Surrogate-model predictions

* Im-3m Cr(100) on P21/m Ir4Si5(001): ML-predicted r²SCAN+rVV10 work of separation (WoS) 3.81 J/m²
* Pd(001)/W5Si3(101): ML-predicted r²SCAN+rVV10 (remark: this method has passed no lab check, and failed one on pairs that react) interfacial cleavage energy 4.48 J/m²
* Ccce AuSn4(010) on Pnma Ni2Si(101): ML-predicted r²SCAN+rVV10 work of separation (WoS) 2.06 J/m²
* Pd(110) (Fm-3m)/GaP(110) (F-43m) stack: ML-predicted r²SCAN+rVV10 (remark: this method failed a lab check: work of separation) work of separation (WoS) 2.69 J/m²